Values estimated by a neural network for possibly hypothetical materials

With ML-r2SCAN, we obtain for a (111) slab of orthorhombic Ga2Nb3Sb in Pbcm a work function of 4.19 eV.

Calculations on a (331) slab of Heusler GaHfPd2 with ML-r2SCAN yield a surface energy of 1.66 J/m2.

With ML-r2SCAN, we obtain for V2Mn2Ga in I4mm a predicted band gap of 0.00 eV.

With ML-r2SCAN, we obtain for the interface between crystalline Pt3TiC4 and a-HfSiO4, with 7 interfacial O atoms per nm² (remark: a learned potential made the glass) a unrelaxed work of separation of 1.60 J/m².

With ML-r2SCAN+rVV10, we obtain for tetragonal Ru5S4 in I4/m a bulk modulus of 169 GPa.

With ML-r2SCAN+rVV10 with HSE06 band edges, we obtain for a C_S center in rhombohedral Bi2S2Te in R3m (in the growth regime where the defect forms most readily) (remark: further charges may be stable) a formation energy with Fermi level in mid gap of 3.65 eV.

Calculations on a film of trigonal Ti3O(10-10) on hexagonal GaN(0001)B, lattice match 2 with ML-r2SCAN+rVV10 (remark: this method failed a lab check) yield a work of separation of 4.50 J/m².

With ML-r2SCAN+rVV10, we obtain for Zn(0001)/1L-InSe a unrelaxed work of separation of 0.35 J/m².

With ML-HSE06 + spin-orbit coupling, we obtain for the In0.8125Ga0.1875As0.6875P0.3125–AlAsSb (93.75% Sb) heterointerface on InP(110) (remark: this method failed a lab check) a hole barrier from the first layer into the second of -0.51 eV.

Calculations on a (010) slab of orthorhombic Ag2CMgS4 in Pmn21 with an ML model of the study of adsorption in HSE06 (starting from r2SCAN's structures) yield an adsorption energy of S by HSE06 of 1.07 eV.

With ML-r2SCAN and r2SCAN+rVV10, we obtain for orthorhombic CaMnS4Si in Cmcm a static dielectric constant of 11.0.

Calculations on a (111) slab of cubic Al2Hf3NNi in Fd-3m with ML-RPBE yield an adsorption energy of H by RPBE of -1.14 eV.

Calculations on amorphous SiO2/HfO2 with an oxide layer of 75% Nb and 25% Na with ML-r2SCAN (remark: a learned potential made the glass; this method failed a lab check; the HfO2 is largely crystalline) yield a threshold shift of -0.650 V.

Calculations on the tetragonal Sr2TiO4(001)/trirutile ZnSb2O6(100) heterojunction with ML-r2SCAN+rVV10 with HSE06 band edges yield a valence offset (film less substrate) of 2.66 eV.

With ML-r2SCAN+D3, we obtain for Bi6Ge19Se40Te35 glass (remark: a learned potential made the glass) a formation energy of -0.07 eV/atom.

Calculations on the Rb–Cu antisite pair in monoclinic Ag2CuRbTe2 in C2/m (charge: 0) with ML-r2SCAN+rVV10 yield an energy to exchange two nearby atoms of 2.47 eV.